{"compound": "amorphous Hf97Zr3 oxide", "method": "ML-r2SCAN+rVV10", "remark": "a learned potential made the glass", "E-modulus [GPa]": 152}
{"compound": "amorphous Nb61Hf28Pb11 oxide", "method": "ML-r2SCAN+rVV10", "remark": "a learned potential made the glass", "E-modulus [GPa]": 76}